According to ML-r2SCAN+rVV10, a film of F$\bar{4}$3m AlAs (110) on Fm$\bar{3}$m Au (100) (remark: this method failed a lab check) has a work of separation W$_{sep}$ of 1.52 J/m^2.
At the ML-r2SCAN+rVV10 level, Pnnm CaBr2(100) on Fd-3m Si(100), fit 3 (remark: this method failed a lab check) shows a work of separation W$_{sep}$ of 0.62 J/m^2.
At the ML-r2SCAN+rVV10 level, a film of Fm$\bar{3}$m LiCl (100) on Pbca ZnSb (100) (remark: this method failed a lab check) shows a work of separation W$_{sep}$ of 0.18 J/m^2.
According to ML-r2SCAN+rVV10, a film of P6$_4$22 TaSi$_2$ (10$\bar{1}$0) on P2$_1$/c HfO$_2$ (10$\bar{1}$) (remark: this method failed a lab check) has a work of separation W$_{sep}$ of 2.01 J/m^2.
At the ML-r2SCAN+rVV10 level, a film of Fm$\bar{3}$m LaH$_2$ (111) on F$\bar{4}$3m SiGe (110) (remark: this method failed a lab check) shows a work of separation W$_{sep}$ of 2.08 J/m^2.
According to ML-r2SCAN+rVV10, a film of F$\bar{4}$3m GaP (110) on Fm$\bar{3}$m LaSe (100) (remark: this method failed a lab check) has a work of separation W$_{sep}$ of 1.15 J/m^2.
According to ML-r2SCAN+rVV10, a film of Fm$\bar{3}$m PaN (100) on P6$_3$/mmc Nb$_4$AlC$_3$ (0001) (remark: this method failed a lab check) has a work of separation W$_{sep}$ of 3.03 J/m^2.
At the ML-r2SCAN+rVV10 level, Fm-3m NbN(100) on Pmn21 Cu2HgSiSe4(010) (remark: this method failed a lab check) shows a work of separation W$_{sep}$ of 0.93 J/m^2.
According to ML-r2SCAN+rVV10, Immm Rb2PtS2(001) on F-43m GaSb(100) (remark: this method failed a lab check) has a work of separation W$_{sep}$ of 0.37 J/m^2.
At the ML-r2SCAN+rVV10 level, P3121 AlAsO4(0001) on Fm-3m Mg2Si(110) (remark: this method failed a lab check) shows a work of separation W$_{sep}$ of 1.63 J/m^2.
At the ML-r2SCAN+rVV10 level, Cc Cu2GeS3(010) on Fm-3m GeTe(111) (remark: this method failed a lab check) shows a work of separation W$_{sep}$ of 0.53 J/m^2.
At the ML-r2SCAN+rVV10 level, F-43m ZnTe(110) on Pnma TiSi(110) (remark: this method failed a lab check) shows a work of separation W$_{sep}$ of 1.06 J/m^2.
According to ML-r2SCAN+rVV10, F-43m LiAlSi(110) on F-43m InP(100) (remark: this method failed a lab check) has a work of separation W$_{sep}$ of 1.49 J/m^2.
At the ML-r2SCAN+rVV10 level, a film of I$\bar{4}$ Cu$_2$ZnSnSe$_4$ (100) on Pmc2$_1$ ScAlN$_2$ (010) [wurtzite (10-10)] (remark: this method failed a lab check) shows a work of separation W$_{sep}$ of 1.30 J/m^2.
According to ML-r2SCAN+rVV10, a film of Fm$\bar{3}$m LaMg$_3$ (110) on P3$_2$21 SiO$_2$ (01$\bar{1}$1), fit 2 (remark: this method failed a lab check) has a work of separation W$_{sep}$ of 2.13 J/m^2.
At the ML-r2SCAN+rVV10 level, a film of P$\bar{4}$m2 Ga$_2$AsP (100) [zincblende (110)] on P4$_2$/mnm TiO$_2$ (100) (remark: this method failed a lab check) shows a work of separation W$_{sep}$ of 0.49 J/m^2.